Machine-learning estimates, not calculations

bcc Ta, K_Ta bound to a nearest-neighbour Ta vacancy by estimated r2SCAN → migration barrier 1.43 eV
α-quartz SiO2, B occupying one Si site directly beside an extra O atom between lattice sites by ML-predicted HSE06 (remark: shallow levels aren't counted) → energy of the +1/0 transition above the valence band top 1.23 eV
4H-SiC, complex of N occupying one Si site and the P_Si substitutional defect at nearest-neighbour separation by estimated HSE06 → binding energy at E_F = mid-gap -0.09 eV
monoclinic ZrO2 (space group P21/c), In-on-Zr substitution directly beside Al at a site normally held by Zr by ML-estimated HSE06 → binding energy (positive if they attract) (Fermi level at the host's own trapped hole's level) 1.22 eV